Surrogate-model predictions

[ML-HSE06] carbon (space group Fd-3m), carbon self-interstitial complexed with the fluorine interstitial (remark: shallow levels aren't counted): ε(−1/−2) − E_v = 5.14 eV
[ML-HSE06] α-quartz silicon dioxide, niobium replacing silicon complexed with the copper interstitial (remark: shallow levels aren't counted): E_c − ε(0/−1) = 1.3 eV
[ML-estimated HSE06] c-elemental silicon, germanium at a substitutional site complexed with strontium at a substitutional site: binding energy for E_F at the VBM (positive = bound) = 0.28 eV
[ML-predicted HSE06] 4H-carborundum (space group P63mc), silicon-on-carbon antisite complexed with the sodium interstitial: binding energy for E_F at the CBM (positive = bound) = 0.27 eV
[surrogate HSE06] wurtzite AlN (space group P63mc), Na on Al's site next to interstitial H (remark: shallow levels aren't counted): E_c − ε(0/−1) = 4.44 eV
[surrogate HSE06] cubic zinc(II) selenide, boron replacing zinc complexed with phosphorus replacing selenium: binding energy for (B_{Zn}–P_{Se})⁰ from B_{Zn}⁺¹ + P_{Se}⁻¹ (positive = bound) = 0.88 eV
[estimated HSE06] hafnium dioxide (space group Pca21), beryllium replacing hafnium complexed with the fluorine interstitial: binding energy for (Be_{Hf}–F_{i})⁰ from Be_{Hf}⁰ + F_{i}⁰ (positive = bound) = 1.84 eV
[estimated HSE06] 2H-molybdenum(IV) sulfide (space group P63/mmc), indium replacing molybdenum complexed with the hydrogen interstitial (remark: shallow levels aren't counted): ε(0/−1) − E_v = 0.03 eV